Within ML-DFT-r2SCAN, Ir2Pt7Sc2Sn (space group R-3m, rhombohedral) is found to have a Pugh's ratio B/G of 2.76.
Within ML-DFT-r2SCAN, ThHgLa2O6 (space group R-3m, rhombohedral) is found to have a phonon free energy at 600 K of -105 meV/atom.
Within ML-r²SCAN+rVV10, Ba2F2Se2Te (space group C2/m, monoclinic) is found to have a Poisson's ratio (μ) of 0.302.
Within ML-DFT-r2SCAN, Co2Fe4CaB2 (space group P42/mcm, tetragonal) is found to have a Fermi velocity vF (rms) of 2.48 ×10⁵ m/s.